A fitted model's guesses for real and hypothetical materials (not first-principles results)

[ML-r2SCAN+rVV10 with HSE06 band edges] B2 TiTc(100) contact on monoclinic Ga2O3(100), coincidence cell 2 (remark: this method failed a lab check): ΦBn = 0.07 eV
[ML-r2SCAN] Ba-Zn-Bi compound Ba4ZnBi4 (P4_2/nmc), one zinc and one bismuth atom with their lattice sites swapped, charge: 0: formation energy of a close antisite pair = 1.63 eV
[ML-r2SCAN+rVV10] (001)-oriented Sr4SiSe2 surface (I-42d): specific surface energy = 0.68 J/m²
[ML-r2SCAN+rVV10 with HSE06 band edges] trigonal BaZnO2(01-12)/trigonal SiO2(10-10) heterointerface: valence band offset Ev(film) − Ev(substrate) = 2.44 eV
[ML-r2SCAN+rVV10 with HSE06 band edges] Al(001) on Zr-ended SrZrO3(101) (orthorhombic perovskite structure): ΦBn = 1.32 eV
[ML-r2SCAN] ScAu/ZnTe(001) Schottky junction: areal energy density of the interface = 0.04 J/m²
[ML-r2SCAN] Ho2Hf2O7 (Fd-3m), (110) surface (remark: 4f levels left out): VBM depth below vacuum = 5.65 eV
[ML-r2SCAN] lanthanum silver boride La2Ag5B4 (Fmmm), (001)-oriented surface: specific surface energy = 1.03 J/m²